Machine-learning estimates, not calculations

* Im-3m Na(100) on I41md NbP(101): surrogate r2SCAN+rVV10 work per unit area to separate the interface into two free surfaces 1.65 J m⁻²
* orthorhombic FeAl<sub>3</sub>Si<sub>2</sub>(110) covered by hexagonal YCu<sub>5</sub>(11-21): surrogate r2SCAN+rVV10 work per unit area to separate the interface into two free surfaces 3.3 J m⁻²
* hexagonal Pr(0001) covered by tetragonal MoO<sub>2</sub>(100): surrogate r2SCAN+rVV10 work per unit area to separate the interface into two free surfaces 3.22 J m⁻²
* Fd-3m YNi2(110) on P42/mnm TaO2(100): surrogate r2SCAN+rVV10 work per unit area to separate the interface into two free surfaces 2.39 J m⁻²
* Pm-3m TiRu(100) on Fd-3m LaRu2(110): surrogate r2SCAN+rVV10 work per unit area to separate the interface into two free surfaces 4.69 J m⁻²
* hexagonal AlB<sub>2</sub>(0001) covered by trigonal Ti<sub>3</sub>O(0001): surrogate r2SCAN+rVV10 work per unit area to separate the interface into two free surfaces 7.23 J m⁻²
* tetragonal HfO<sub>2</sub>(100) covered by Td-WTe<sub>2</sub>(001): surrogate r2SCAN+rVV10 (remark: this method failed a lab check: work of separation) work per unit area to separate the interface into two free surfaces 0.41 J m⁻²
* orthorhombic ScAlN<sub>2</sub>(010) [wurtzite (10-10)] covered by cementite-type Cr<sub>3</sub>C(001): surrogate r2SCAN+rVV10 (remark: this method failed a lab check: work of separation) work per unit area to separate the interface into two free surfaces 3.76 J m⁻²
* Ama2 Sr2GeSe4(010) on Pnma Sr3GeO(100): surrogate r2SCAN+rVV10 work per unit area to separate the interface into two free surfaces 1.47 J m⁻²
* Pm-3m RuAl(100) on Pnma CuSbS2(001): surrogate r2SCAN+rVV10 (remark: this method failed a lab check: work of separation) work per unit area to separate the interface into two free surfaces 3.53 J m⁻²
* Pmmn Ag3Sn(001) on Fm-3m YH2(111): surrogate r2SCAN+rVV10 work per unit area to separate the interface into two free surfaces 1.42 J m⁻²
* P6/mmm CoSn(10-10) on I4/mcm TlInSe2(110): surrogate r2SCAN+rVV10 (remark: this method failed a lab check: work of separation) work per unit area to separate the interface into two free surfaces 1.4 J m⁻²
* Fm-3m Cu(100) on F-43m YNiSb(110): surrogate r2SCAN+rVV10 (remark: this method failed a lab check: work of separation) work per unit area to separate the interface into two free surfaces 2.44 J m⁻²
* tetragonal CuGaS<sub>2</sub>(110) covered by orthorhombic Ru<sub>2</sub>Si(010): surrogate r2SCAN+rVV10 (remark: this method failed a lab check: work of separation) work per unit area to separate the interface into two free surfaces 1.89 J m⁻²
* hexagonal MgTe(10-10) covered by cubic Fe(100): surrogate r2SCAN+rVV10 (remark: this method failed a lab check: work of separation) work per unit area to separate the interface into two free surfaces 1.19 J m⁻²
* antifluorite Be<sub>2</sub>C(111) covered by bcc Ta(110): surrogate r2SCAN+rVV10 (remark: this method failed a lab check: work of separation) work per unit area to separate the interface into two free surfaces 3.12 J m⁻²